Properties predicted by machine learning for possibly hypothetical materials

Within ML-r²SCAN, 2H-Co7La2 is found to have a cohesive energy per atom with spin-orbit coupling (SOC) of 4.42 eV atom⁻¹.
Within ML-r²SCAN, ordered Hf0.5Zr2.5Zn2 in P4/mmm, tetragonal is found to have a cohesive energy per atom with spin-orbit coupling (SOC) of 4.24 eV atom⁻¹.
Within ML-r²SCAN, Cu3TaTe4 in P3m1, trigonal is found to have a cohesive energy per atom with spin-orbit coupling (SOC) of 3.68 eV atom⁻¹.
PoTe8Th3 in R-3m, rhombohedral was studied in ML-r2SCAN+rVV10, where its cohesive energy per atom with spin-orbit coupling (SOC) equals 4.19 eV atom⁻¹.
Ge4LaPd in F-43m, cubic was studied in ML-r²SCAN, where its cohesive energy per atom with spin-orbit coupling (SOC) equals 4.22 eV atom⁻¹.
Within ML-r²SCAN, Rh9Pt2Ga in P4/mmm is found to have a cohesive energy per atom with spin-orbit coupling (SOC) of 5.13 eV atom⁻¹.
Within ML-r²SCAN, IrSn2Zn in P-3m1, trigonal is found to have a cohesive energy per atom with spin-orbit coupling (SOC) of 3.67 eV atom⁻¹.
Pt6TcY in P4/mmm, tetragonal was studied in ML-r²SCAN, where its cohesive energy per atom with spin-orbit coupling (SOC) equals 5.66 eV atom⁻¹.
GaInZn3Zr in P6/mmm, hexagonal was studied in ML-r²SCAN, where its cohesive energy per atom with spin-orbit coupling (SOC) equals 2.75 eV atom⁻¹.
Al2Hf2NiTi3Zr2 in Cmmm, orthorhombic was studied in ML-r²SCAN, where its cohesive energy per atom with spin-orbit coupling (SOC) equals 5.17 eV atom⁻¹.
Ga2SnO4 in Ama2 was studied in ML-r²SCAN, where its cohesive energy per atom with spin-orbit coupling (SOC) equals 4.64 eV atom⁻¹.
ordered Sr0.5Ca0.5Zn5 in Pmmm, orthorhombic was studied in ML-r²SCAN, where its cohesive energy per atom with spin-orbit coupling (SOC) equals 1.82 eV atom⁻¹.
Fe3Pt3Rh12Ta2V4 in R-3m, rhombohedral was studied in ML-r²SCAN, where its cohesive energy per atom with spin-orbit coupling (SOC) equals 5.71 eV atom⁻¹.
HoZr4Te7 in Cmmm was studied in ML-r2SCAN+rVV10, where its cohesive energy per atom with spin-orbit coupling (SOC) equals 4.77 eV atom⁻¹.
La3Pt3Al in Cmcm was studied in ML-r²SCAN, where its cohesive energy per atom with spin-orbit coupling (SOC) equals 5.51 eV atom⁻¹.
Cr3GaMg2S8 in R-3m, rhombohedral was studied in ML-r2SCAN+rVV10, where its cohesive energy per atom with spin-orbit coupling (SOC) equals 4.19 eV atom⁻¹.